## K<sub>2</sub>CaMn<sub>2</sub>CdBr<sub>5</sub>Cl<sub>5</sub> [Pna2<sub>1</sub>, no. 33]
ML-r²SCAN+U+rVV10 results
hole effective mass: 6.2 mₑ

## C13H19NSr4S [P21]
ML-r²SCAN+rVV10 results
hole effective mass: 5.9 mₑ

## LiGaYSbO<sub>6</sub> [Pna2<sub>1</sub>, no. 33]
ML-r²SCAN+rVV10, averaged at 300 K results
avg. m<sub>h</sub>*: 6.4 mₑ

## YNO<sub>4</sub> [C2/m, no. 12]
ML-r2SCAN results
hole effective mass: 4.5 mₑ

## sodium pentafluorotellurate(IV) [Pnma, no. 62]
ML-r²SCAN+rVV10, averaged at 300 K results
avg. m<sub>h</sub>*: 5.7 mₑ

## MgAl<sub>2</sub>SiN<sub>4</sub> [Pnma, no. 62]
ML-r2SCAN results
hole effective mass: 1.97 mₑ

## C6H9NaO8 [P21]
ML-r²SCAN+rVV10 results
hole effective mass: 8.6 mₑ

## ArSe2 [P21]
ML-r2SCAN results
hole effective mass: 1.55 mₑ

## RbLiMnSe2 [I-4m2]
ML-r²SCAN+rVV10 results
hole effective mass: 1.67 mₑ

## Ba<sub>3</sub>CaPdO<sub>6</sub> [R-3c, no. 167]
ML-r2SCAN results
hole effective mass: 2.76 mₑ

## magnesium cobalt sulfide [I4<sub>1</sub>/a, no. 88]
ML-r²SCAN+U results
hole effective mass: 3.23 mₑ

## GdYCu<sub>2</sub>O<sub>2</sub>S<sub>2</sub> [P4mm, no. 99]
ML-r2SCAN results
hole effective mass: 1.26 mₑ

## C<sub>3</sub>H<sub>11</sub>Br<sub>3</sub>InNGe [P2<sub>1</sub>/c, no. 14]
ML-r²SCAN+rVV10 results
hole effective mass: 3.6 mₑ

## CsRbAl<sub>4</sub>TlAsS<sub>7</sub> [P6<sub>3</sub>mc, no. 186]
ML-r²SCAN+rVV10 results
hole effective mass: 1.69 mₑ

## K<sub>2</sub>Cd<sub>3</sub>F<sub>8</sub> [R-3m, no. 166]
ML-r2SCAN results
hole effective mass: 9.4 mₑ

## NaLiMoBr<sub>6</sub> [P-31c, no. 163]
ML-r²SCAN+U+rVV10 results
hole effective mass: 2.83 mₑ